Estimated by a model fitted to DFT

We ran ML-r²SCAN+rVV10 on Al(111) on a Nb2C(0001) substrate (remark: this method has passed no lab check, and failed one on pairs that react) and found that its work of separation is 3.94 J/m². We ran ML-r²SCAN+rVV10 on Cd(0001) on a brookite-type TiO2(001) substrate (remark: this method failed a lab check: a work of adhesion's change between two substrates) and found that its work of separation is 0.51 J/m². We ran ML-r²SCAN+rVV10 on Be(0001) on a SrO(001) substrate (remark: this method failed a lab check: a work of adhesion's change between two substrates) and found that its work of separation is 0.75 J/m². We ran ML-r²SCAN+rVV10 on Fm-3m RbH(110) with a P6222 NbSi2(0001) overlayer (remark: this method failed a lab check: work of separation) and found that its work of separation is 1.06 J/m². We ran ML-r²SCAN+rVV10 on Pm-3m Ti3AlC(100) with a Pnma IrGe(011) overlayer and found that its work of separation is 3.42 J/m². When I41/a BaWO4(001) with a P63/mmc Be(0001) overlayer is calculated with ML-r²SCAN+rVV10 (remark: this method failed a lab check: work of separation), the work of separation is 0.53 J/m². When Fd-3m LuRh2(110) with a P4/mmm TiAlN2(001) [rock salt (100)] overlayer is calculated with ML-r²SCAN+rVV10, the work of separation is 3.14 J/m². We ran ML-r²SCAN+rVV10 on Pm-3m PrHg(100) with a Fd-3m PrPt2(100) overlayer and found that its work of separation is 3.26 J/m². We ran ML-r²SCAN+rVV10 on P63/mmc Nb4AlC3(0001) with a P42/nmc Nb4O5(100) overlayer and found that its work of separation is 3.52 J/m². We ran ML-r²SCAN+rVV10 on Pm-3m SrMg(110) on I4/mmm Sm2O2Te(103) (remark: this method failed a lab check: work of separation) and found that its work of separation is 1.08 J/m². We ran ML-r²SCAN+rVV10 on Pm-3m Cu3Au(111) on Pnma LaGaO3(110) (remark: this method failed a lab check: work of separation) and found that its work of separation is 0.94 J/m². When Fdd2 PdF4(110) with a P-3m1 SiTe2(0001) overlayer is calculated with ML-r²SCAN+rVV10 (remark: this method failed a lab check: work of separation), the work of separation is 0.77 J/m². When P-3m1 CaI2(0001) with a Fd-3m YIr2(100) overlayer is calculated with ML-r²SCAN+rVV10 (remark: this method failed a lab check: work of separation), the work of separation is 0.55 J/m². We ran ML-r²SCAN+rVV10 on R-3m KNdS2(0001) on F-43m GaSb(111)B and found that its work of separation is 0.53 J/m². We ran ML-r²SCAN+rVV10 on Pt(111) on an Al-terminated Ti2AlN(0001) substrate (remark: this method has passed no lab check, and failed one on pairs that react) and found that its work of separation is 5.14 J/m². We ran ML-r²SCAN+rVV10 on R-3m Sr3V2O8(0001) on C2/c SrGa4O7(100) and found that its work of separation is 2.03 J/m². When Pmc21 AlInN2(010) [wurtzite (10-10)] with a F-43m BP(111)A overlayer is calculated with ML-r²SCAN+rVV10, the work of separation is 3.36 J/m². When P-3m1 PtS2(0001) with an Ibam SiS2(100) overlayer is calculated with ML-r²SCAN+rVV10, the work of separation is 0.15 J/m². When Ir(001) on a BiOCl(001) substrate is calculated with ML-r²SCAN+rVV10 (remark: this method failed a lab check: a work of adhesion's change between two substrates), the work of separation is 0.63 J/m². When P-3m1 Tm2O2S(01-11) with a P42/mnm CrO2(100) overlayer is calculated with ML-r²SCAN+rVV10 (remark: this method failed a lab check: work of separation), the work of separation is 1.15 J/m². When R-3m Ba3Nb2O8(01-12) with a Fm-3m Al(100) overlayer is calculated with ML-r²SCAN+rVV10 (remark: this method failed a lab check: work of separation), the work of separation is 0.7 J/m². We ran ML-r²SCAN+rVV10 on P21/m MoTe2(001) with a P63/mmc Tb(0001) overlayer and found that its work of separation is 2.04 J/m². When P3121 AlPO4(0001) with a Pm-3m PrB6(111) overlayer is calculated with ML-r²SCAN+rVV10 (remark: this method failed a lab check: work of separation), the work of separation is 1.18 J/m². When Im-3m V(100) with a Pbam Ti9Se2(010) overlayer is calculated with ML-r²SCAN+rVV10, the work of separation is 3.34 J/m². When Pca21 ZrO2(210) with a C2/c LuNbO4(110) overlayer is calculated with ML-r²SCAN+rVV10, the work of separation is 1.95 J/m². When P42/mnm TiO2(110) with an I4/m Ti5Te4(100) overlayer is calculated with ML-r²SCAN+rVV10 (remark: this method failed a lab check: work of separation), the work of separation is 0.45 J/m². We ran ML-r²SCAN+rVV10 on P4/nmm LaCuOS(001) with a P6422 TaSi2(0001) overlayer (remark: this method failed a lab check: work of separation) and found that its work of separation is 2.25 J/m². When I4/mmm MoSi2(001) with a Fm-3m Rh(111) overlayer is calculated with ML-r²SCAN+rVV10, the work of separation is 5.14 J/m². We ran ML-r²SCAN+rVV10 on P63/mmc Ti3SiC2(0001) on Fm-3m Li2S(111) (remark: this method failed a lab check: work of separation) and found that its work of separation is 0.97 J/m². When Pmmm KAuO2(001) with a P63/mmc MoTe2(0001) overlayer is calculated with ML-r²SCAN+rVV10, the work of separation is 0.22 J/m². When Pm-3m LaZn(110) with a R-3m Sb(0001) overlayer is calculated with ML-r²SCAN+rVV10, the work of separation is 1.27 J/m². We ran ML-r²SCAN+rVV10 on I4/mmm ZrH2(112) with a Ccce AuSn4(010) overlayer and found that its work of separation is 1.67 J/m².